Machine-learning estimates, not calculations

GaP, pair made of gallium-site titanium and copper in an interstitial position (Ti_Ga–Cuᵢ) by estimated HSE06 → E_bind for neutral pair from neutral constituents (energy cost of separating the pair) 1.05 eV